Estimated by a model fitted to DFT

{"compound": "HfO2", "space_group": "Pca21", "system": "B on Hf's site next to interstitial Ni", "method": "ML-estimated HSE", "pair binding energy for B_Hf (q = 0) + Ni_i (q = +3) ⇌ (B_Hf–Ni_i) (q = +3) (> 0 is attractive) [eV]": 2.77}